Surrogate-model predictions

When the first-neighbour pair formed by the Sc-on-Si substitution and Sn substituting for Si in 4H-SiC is calculated with ML-estimated HSE06, the E_B (neutral) is -0.05 eV.

We ran ML-predicted HSE06 on the Ca-on-Al substitution directly beside Ni at an interstitial site in wurtzite AlN and found that its binding energy of the complex formed via Ca_Al(-1) + Ni_i(+2) → Ca_Al–Ni_i(+1) is 1.65 eV.

When a complex of a K_i interstitial and a N interstitial in monoclinic HfO2 is calculated with surrogate HSE06 (remark: shallow levels aren't counted), the position of the +4/+3 level above the VBM is 0.86 eV.

We ran ML-HSE06 on Hf on Zr's site next to interstitial Mn in monoclinic ZrO2 and found that its charge-conserving binding energy for Hf_Zr(0) + Mn_i(+4) → Hf_Zr–Mn_i(+4) is 0.07 eV.